Machine-learning estimates, not calculations

formula & method & remark & result \\
\hline
cubic GaP(111)A covered by trigonal SrMg2As2(0001) & estimated r2SCAN+rVV10 & - & work of separation (WoS) 1.09 J/m^2 \\
tetragonal Mo3B2(100) covered by hexagonal CuS(0001) & estimated r2SCAN+rVV10 & - & work of separation (WoS) 4.28 J/m^2 \\
Fd-3m LaRu2(111) on P6322 BaAl2O4(0001) & estimated r2SCAN+rVV10 & this method failed a lab check: work of separation & work of separation (WoS) 2.28 J/m^2 \\
orthorhombic antiperovskite Ba3GeO(010) covered by rhombohedral KPrO2(10-14) & estimated r2SCAN+rVV10 & - & work of separation (WoS) 0.69 J/m^2 \\
orthorhombic Na2PtO2(001) covered by β-Mo2N(001) & estimated r2SCAN+rVV10 & this method failed a lab check: work of separation & work of separation (WoS) 1.23 J/m^2 \\
P42/mnm MoO2(001) on Pm-3m Cu3Au(100) & estimated r2SCAN+rVV10 & - & work of separation (WoS) 1.81 J/m^2 \\
orthorhombic TiGe2(010) covered by cubic ScS(100) & estimated r2SCAN+rVV10 & - & work of separation (WoS) 1.13 J/m^2 \\
rhombohedral NaRhO2(10-14) covered by cubic NiAl(110) & estimated r2SCAN+rVV10 & this method failed a lab check: work of separation & work of separation (WoS) 1.91 J/m^2 \\
tetragonal WSi2(001) covered by hexagonal NiSb(10-10) & estimated r2SCAN+rVV10 & - & work of separation (WoS) 1.57 J/m^2 \\
Pm-3m ZrRu(111) on P63/mmc Mg(10-10) & estimated r2SCAN+rVV10 & - & work of separation (WoS) 3.23 J/m^2 \\
Pt(111) on MoB(112) (α-MoB structure) & estimated r2SCAN+rVV10 & this method has passed no lab check, and failed one on pairs that react & interfacial cleavage energy 4.34 J/m^2 \\
orthorhombic Bi2TeO6(010) covered by tetragonal XeIF7(001) & estimated r2SCAN+rVV10 & - & work of separation (WoS) 0.37 J/m^2 \\
cubic Ti2C(111) covered by MAX-phase Zr2InN(0001) & estimated r2SCAN+rVV10 & - & work of separation (WoS) 4.5 J/m^2 \\
cubic BaO(100) covered by fcc Ag(110) & estimated r2SCAN+rVV10 & this method failed a lab check: work of separation & work of separation (WoS) 0.73 J/m^2 \\
NaCl-type ThGe(100) covered by trigonal Zr5Te6(10-11) & estimated r2SCAN+rVV10 & - & work of separation (WoS) 0.89 J/m^2 \\
Ccce AuSn4(001) on P-3m1 MgBr2(0001) & estimated r2SCAN+rVV10 & this method failed a lab check: work of separation & work of separation (WoS) 0.22 J/m^2 \\
cubic PdCu3(100) covered by WC-type MoP(10-10) & estimated r2SCAN+rVV10 & - & work of separation (WoS) 3.27 J/m^2 \\
fcc Au(110) covered by cubic ZrRu(111) & estimated r2SCAN+rVV10 & - & work of separation (WoS) 3.72 J/m^2 \\
P-6m2 WC(11-20) on P213 PdGa(110) & estimated r2SCAN+rVV10 & - & work of separation (WoS) 3.5 J/m^2 \\
cubic Si(110) covered by cubic Co2MnGa(110) & estimated r2SCAN+rVV10 & this method failed a lab check: work of separation & work of separation (WoS) 3.56 J/m^2 \\
cubic CaO(100) covered by D022 NbGa3(001) & estimated r2SCAN+rVV10 & this method failed a lab check: work of separation & work of separation (WoS) 0.59 J/m^2 \\
P63/mmc Mg(0001) on F-43m ZnSe(111)B & estimated r2SCAN+rVV10 & this method failed a lab check: work of separation & work of separation (WoS) 0.99 J/m^2 \\
zinc-blende ZnTe(110) covered by rhombohedral NaInSe2(10-14) & estimated r2SCAN+rVV10 & - & work of separation (WoS) 0.4 J/m^2 \\
cubic Xe(111) covered by anti-ThCr2Si2-type Gd2BiO2(101) & estimated r2SCAN+rVV10 & this method failed a lab check: work of separation & work of separation (WoS) 0.2 J/m^2 \\